Estimated by a model fitted to DFT

ML-HSE06 gives the first-neighbour pair formed by O on the P sublattice and Br substituting for P in zinc-blende GaP a reaction energy gain for Br_P(+2) + O_P(+1) → Br_P–O_P(+3) of -0.44 eV.
surrogate HSE06 gives the nearest-neighbour configuration of a single As atom replacing Ge and Na at a site normally held by Ge in tetragonal GeO2 a binding energy evaluated at mid-gap of 1.42 eV.
ML-predicted HSE06 gives the nearest-neighbour configuration of the B_In substitutional defect and the P_O substitutional defect in crystalline InGaZnO4, with Ga and Zn ordered in rows (remark: shallow levels aren't counted) a transition level above valence band (0/-1) of 2.3 eV.
ML-HSE06 gives the nearest-neighbour configuration of Zn occupying one Al site and Cd on the Al sublattice in wurtzite AlN a binding energy (positive if they attract) (Fermi level at the conduction band's bottom) of -0.56 eV.
ML-HSE06 gives a pair made of substitutional sulfur on the oxygen site and an interstitial vanadium atom in ZnO an Eb for Fermi level in the middle of the gap (energy cost of separating the pair) of 0.08 eV.
estimated HSE06 gives Ag on Hf's site next to interstitial O in HfO2 (Pca21) a binding energy (positive if they attract) (Fermi level at the conduction band's bottom) of -0.21 eV.
ML-estimated HSE06 gives In on Zr's site next to interstitial Co in monoclinic ZrO2 a binding energy (positive if they attract) (In_Zr(0) + Co_i(+3) → In_Zr–Co_i(+3)) of 0.56 eV.
ML-estimated HSE06 gives Si at a site normally held by Ga immediately neighbouring a vacancy on the Ga sublattice in wurtzite GaN (P63mc) a defect-pair binding energy for Si_Ga(+1) + v_Ga(-3) → Si_Ga–v_Ga(-2) of 1.57 eV.
estimated HSE06 predicts that the Re_Si-Cr_i complex in zircon, ZrSiO4 (remark: shallow levels aren't counted) has a (-1/-2) level measured from the valence band maximum of 5.87 eV.
surrogate HSE06 predicts that the nearest-neighbour pair of a single Cl atom replacing O and a single Mn interstitial in theta-Al2O3 (C2/m) (remark: shallow levels aren't counted) has a position of the 0/-1 level above the VBM of 6.54 eV.
estimated HSE06 predicts that a complex of As replacing a S atom and Ti at a Zn site in cubic ZnS has a pair binding energy (As_S(-1) + Ti_Zn(+2) → As_S–Ti_Zn(+1)) of 1.48 eV.
estimated HSE06 predicts that a nearest-neighbor pair of a missing Ti atom and Ag on the Ti site in anatase TiO2 (I41/amd) has a binding energy (positive if they attract) (Ag_Ti(-1) + v_Ti(0) → Ag_Ti–v_Ti(-1)) of 0.97 eV.
surrogate r²SCAN gives the vanadium–vacancy pair moving on the Ir sublattice in Ir a migration barrier of 2.29 eV.
surrogate HSE06 gives the 1NN complex of F at an interstitial site with O at a site normally held by Ga in β-Ga2O3 a binding energy for all-neutral constituents of 2.98 eV.
surrogate HSE06 predicts that C on Sb's site next to Si on Sb's site in zinc-blende GaSb (F-43m) has a binding energy of the neutral pair of -0.32 eV.
surrogate HSE06 gives the first-neighbour pair formed by a single K interstitial and the Ge_In substitutional defect in bixbyite In2O3 a pair binding energy for a Fermi level at the host's own trapped hole's level of -0.14 eV.
ML-estimated HSE06 predicts that a complex of C substituting for Cd and an extra, interstitial Fe atom in zinc-blende CdTe (F-43m) (remark: shallow levels aren't counted) has a distance of the +1/0 level below the conduction band of 0.49 eV.
estimated HSE06 gives Cl on O's site next to F on O's site in Si2N2O (Cmc21) (remark: shallow levels aren't counted) a thermodynamic charge transition level (+2/0) from the valence band of 3.16 eV.
estimated HSE06 predicts that Mg on Sn's site next to Ta on Sn's site in rutile SnO2 has an association energy for Mg_Sn(0) + Ta_Sn(+1) → Mg_Sn–Ta_Sn(+1) of 0.52 eV.
ML-estimated HSE06 gives Bi on Si's site next to In on Si's site in 4H-SiC a binding energy at E_F = the valence band's top of 0.03 eV.
ML-predicted HSE06 predicts that an interstitial vanadium atom neighboring a Si vacancy defect in low quartz (silicon(IV) oxide) has a binding energy for Vac_Si^{×} + vanadium_i^{••} → (Vac_Si-vanadium_i)^{••} (positive = bound) of 3.24 eV.
ML-predicted HSE06 gives Zr replacing a Mg atom next to Zr substituting for Mg in rock-salt MgO a binding energy (positive if they attract) (Fermi level at the valence band's top) of -1.73 eV.
ML-r2SCAN predicts that Mn migration by the interstitial mechanism in GaAs (F-43m) (zinc-blende, charge +3) has a migration barrier of 0.9 eV.
estimated HSE06 gives Cr at an interstitial site in the first coordination shell of N substituting for C in C (Fd-3m) an equilibrium binding energy at mid-gap of 2.3 eV.